Surrogate-model predictions

WTe₂(001)/Ca₂Pt₃O₈(0001) interface
functional: surrogate r2SCAN+rVV10
remark: this method failed a lab check: work of separation
work of separation: 0.45 J/m²

Cd(0001)/InTaO₄(010) (wolframite type) stack
functional: surrogate r2SCAN+rVV10
remark: this method failed a lab check: a work of adhesion's change between two substrates
work of separation: 0.75 J/m²

BaNb₄O₆(100)/tetragonal YSi₂(001) interface
functional: surrogate r2SCAN+rVV10
work of separation: 2.19 J/m²

TbMg(111)/NaYS₂(0001) interface
functional: surrogate r2SCAN+rVV10
remark: this method failed a lab check: work of separation
work of separation: 0.85 J/m²

Pm-3m LuMg(100) on I4/mmm WSi2(001)
functional: surrogate r2SCAN+rVV10
work of separation: 3.68 J/m²

Cs₂S(101)/InGaN₂(010) [wurtzite (10-10)] interface
functional: surrogate r2SCAN+rVV10
work of separation: 0.82 J/m²

Ir(001) on TaC(001) (rock salt structure)
functional: surrogate r2SCAN+rVV10
remark: this method has passed no lab check, and failed one on pairs that react
work of separation: 4.16 J/m²

V₂C(110)/InP(110) interface
functional: surrogate r2SCAN+rVV10
remark: this method failed a lab check: work of separation
work of separation: 3.7 J/m²

Ta₅B₆(010)/NiSb₂(010) interface
functional: surrogate r2SCAN+rVV10
work of separation: 1.86 J/m²

P-6m2 NbN(10-12) on F-43m InP(100)
functional: surrogate r2SCAN+rVV10
remark: this method failed a lab check: work of separation
work of separation: 3.22 J/m²

NiGe(101)/HfW₂(110) interface
functional: surrogate r2SCAN+rVV10
work of separation: 4.38 J/m²

NbB(010)/RbDyO₂(101̄4) interface
functional: surrogate r2SCAN+rVV10
remark: this method failed a lab check: work of separation
work of separation: 1.78 J/m²